Crystal  Theory  Remark  Result
Se-Sb-Ge-Te glass (25 at.% Sb, 22 at.% Ge and 12 at.% Te, balance Se)  ML-r²SCAN+D3  a learned potential made the glass  estimated electronic gap not counting tail states 1.28 eV
Ge-Sb-Ga glass (9 at.% Sb and 8 at.% Ga, balance Ge)  ML-HSE  a learned potential made the glass  estimated electronic gap not counting tail states 1.52 eV
Te-Ge-Se glass (21 at.% Ge and 7 at.% Se, balance Te)  ML-HSE  a learned potential made the glass  estimated electronic gap not counting tail states 1.32 eV
Se-Ge-Si-Sb glass (26 at.% Ge, 14 at.% Si and 8 at.% Sb, balance Se)  ML-r²SCAN+D3  a learned potential made the glass  estimated electronic gap not counting tail states 1.57 eV
amorphous La36Si31Al24Ta9 oxide  ML-r²SCAN  a learned potential made the glass  estimated band gap E$_g$ including band-tail states 4.36 eV
magnesium aluminum silicon oxide glass (Mg$_{0.45}$Al$_{0.41}$Si$_{0.14}$O$_{1.345}$)  ML-r²SCAN  a learned potential made the glass  estimated band gap E$_g$ including band-tail states 3.88 eV
TiSiYON glass (17.5 at.% Ti, 17.5 at.% Si, 1.5 at.% Y, 46.4 at.% O and 17.2 at.% N)  ML-HSE  a learned potential made the glass  estimated band gap E$_g$ including band-tail states 3.07 eV
silicon aluminum magnesium scandium oxide glass (Si$_{0.46}$Al$_{0.22}$Mg$_{0.21}$Sc$_{0.11}$O$_{1.625}$)  ML-HSE  a learned potential made the glass  estimated band gap E$_g$ including band-tail states 5.57 eV
Se-Sb-Te-S glass (24 at.% Sb, 16 at.% Te and 6 at.% S, balance Se)  ML-HSE  a learned potential made the glass  estimated electronic gap not counting tail states 1.40 eV
amorphous Al79Si13La8 oxide  ML-r²SCAN  a learned potential made the glass  estimated band gap E$_g$ including band-tail states 4.19 eV
amorphous Sr56Si23Mg21 oxide  ML-HSE  a learned potential made the glass  estimated band gap E$_g$ including band-tail states 4.64 eV
Se-S-Si-Ga glass (22 at.% S, 14 at.% Si and 6 at.% Ga, balance Se)  ML-HSE  a learned potential made the glass  estimated electronic gap not counting tail states 2.36 eV
yttrium tantalum silicon oxide glass (Y$_{0.47}$Ta$_{0.29}$Si$_{0.24}$O$_{1.91}$)  ML-r²SCAN  a learned potential made the glass  estimated band gap E$_g$ including band-tail states 4.09 eV
SiScON glass (30.4 at.% Si, 4.9 at.% Sc, 57.5 at.% O and 7.1 at.% N)  ML-HSE  a learned potential made the glass  estimated band gap E$_g$ including band-tail states 4.86 eV
S-As-Si-Sb glass (26 at.% As, 13 at.% Si and 11 at.% Sb, balance S)  ML-r²SCAN+D3  a learned potential made the glass  estimated electronic gap not counting tail states 1.99 eV
silicon titanium magnesium oxide glass (Si$_{0.64}$Ti$_{0.22}$Mg$_{0.14}$O$_{1.86}$)  ML-HSE  a learned potential made the glass  estimated band gap E$_g$ including band-tail states 4.46 eV
amorphous Sb17Se59Te24  ML-HSE  a learned potential made the glass  estimated electronic gap not counting tail states 1.35 eV
amorphous Si66Sr34 oxide  ML-r²SCAN  a learned potential made the glass  estimated band gap E$_g$ including band-tail states 4.31 eV
amorphous Y52Si32Sc16 oxide  ML-r²SCAN  a learned potential made the glass  estimated band gap E$_g$ including band-tail states 4.46 eV
SiSrON glass (21.1 at.% Si, 19.5 at.% Sr, 54.6 at.% O and 4.7 at.% N)  ML-HSE  a learned potential made the glass  estimated band gap E$_g$ including band-tail states 4.59 eV
As-S-Se-Ge glass (32 at.% S, 17 at.% Se and 14 at.% Ge, balance As)  ML-r²SCAN+D3  a learned potential made the glass  estimated electronic gap not counting tail states 1.81 eV
aluminum magnesium silicon titanium oxide glass (Al$_{0.75}$Mg$_{0.14}$Si$_{0.08}$Ti$_{0.03}$O$_{1.485}$)  ML-r²SCAN  a learned potential made the glass  estimated band gap E$_g$ including band-tail states 3.46 eV
amorphous Ti72Al28 oxide  ML-r²SCAN  a learned potential made the glass  estimated band gap E$_g$ including band-tail states 2.83 eV
SiAlON glass (19.9 at.% Si, 19.1 at.% Al, 46.4 at.% O and 14.7 at.% N)  ML-HSE  a learned potential made the glass  estimated band gap E$_g$ including band-tail states 4.58 eV
lanthanum silicon titanium oxide glass (La$_{0.53}$Si$_{0.44}$Ti$_{0.03}$O$_{1.735}$)  ML-r²SCAN  a learned potential made the glass  estimated band gap E$_g$ including band-tail states 4.20 eV
S-As-Sb glass (32 at.% As and 17 at.% Sb, balance S)  ML-r²SCAN+D3  a learned potential made the glass  estimated electronic gap not counting tail states 1.82 eV
SiAlON glass (20.2 at.% Si, 17.2 at.% Al, 55.8 at.% O and 6.9 at.% N)  ML-r²SCAN  a learned potential made the glass  estimated band gap E$_g$ including band-tail states 3.88 eV
amorphous Mg47Al43La10 oxide  ML-HSE  a learned potential made the glass  estimated band gap E$_g$ including band-tail states 4.86 eV
amorphous Si37La36Ta27 oxide  ML-HSE  a learned potential made the glass  estimated band gap E$_g$ including band-tail states 5.32 eV
amorphous Si61La25Mg14 oxide  ML-r²SCAN  a learned potential made the glass  estimated band gap E$_g$ including band-tail states 4.48 eV
amorphous Si59Al41 oxynitride with 31% N  ML-HSE  a learned potential made the glass  estimated band gap E$_g$ including band-tail states 4.57 eV
Se-As-Sb glass (30 at.% As and 15 at.% Sb, balance Se)  ML-HSE  a learned potential made the glass  estimated electronic gap not counting tail states 2.02 eV